Learned estimates of DFT results for known or invented materials (not calculations).

Ti5Al2C3 (0001) (R-3m) grown on MoS2 (0001) (P6_3/mmc)
functional: ML-r²SCAN+rVV10
shortest distance across: 2.39 Å

Nb2C (201) (Pnma) grown on YAlO3 (001) (Pnma)
functional: ML-r²SCAN+rVV10
shortest distance across: 2.05 Å

V2O5 (001) (P2_1/m) grown on ZnS (111)A (F-43m), coincidence cell 2
functional: ML-r²SCAN+rVV10
shortest distance across: 2.07 Å

P42/mnm RuO2(100) on R-3 ZnPdF6(01-12)
functional: ML-r²SCAN+rVV10
shortest distance across: 1.97 Å

W (100) (Pm-3n) grown on Zr5Te4 (110) (I4/m)
functional: ML-r²SCAN+rVV10
shortest distance across: 2.68 Å

Cs2TeBr6 (100) (Fm-3m) grown on AlTi4N3 (0001) (P6_3/mmc)
functional: ML-r²SCAN+rVV10
shortest distance across: 2.50 Å

Fm-3m CaF2(110) on F-43m BeSe(111)A, fit 3
functional: ML-r²SCAN+rVV10
shortest distance across: 1.59 Å

TiSi (110) (Pnma) grown on SnO2 (100) (P4_2/mnm), coincidence cell 2
functional: ML-r²SCAN+rVV10
shortest distance across: 1.69 Å

Sr (0001) (P6_3/mmc) grown on Ta2Se (001) (P4/nmm)
functional: ML-r²SCAN+rVV10
shortest distance across: 3.04 Å

TiW (100) (Fd-3m) [bcc (100)] grown on Cs2PtCl6 (111) (Fm-3m)
functional: ML-r²SCAN+rVV10
shortest distance across: 2.43 Å

RuO2 (110) (P4_2/mnm) grown on Ba2TiO4 (10-1) (P2_1/c)
functional: ML-r²SCAN+rVV10
shortest distance across: 1.92 Å

Co2Si (001) (Pnma) grown on Sc2O5 (100) (C2/c)
functional: ML-r²SCAN+rVV10
shortest distance across: 1.67 Å